These calculated values have been blurred a little, so none is exact

formula; symmetry; case; theory; result
HfO2; Pca21; complex of F at an O site and substitutional Ti on the Hf sublattice; approximate HSE06; association energy for F_O(+1) + Ti_Hf(+1) → F_O–Ti_Hf(+2) 0.38 eV
α-Al2O3; R-3c; N_O-N_O complex; approximate HSE06; binding energy (attraction positive) for N_O(-1) + N_O(-1) → N_O–N_O(-2) -0.74 eV
diamond cubic Si; Fd-3m; 1NN complex of one B atom in place of a host Si atom with an extra Fe atom between lattice sites; approximate HSE06; energy gain upon B_Si(-1) + Fe_i(+1) + h⁺ → B_Si–Fe_i(+1) 0.81 eV